Surrogate-model predictions

crystal  case  functional  remark  transition level above valence band (-1/-2) [eV]
AlN  Be-Fe pair (Be$_{Al}$–Fe$_{Al}$)  ML-estimated HSE06 hybrid DFT  shallow levels aren't counted  3.94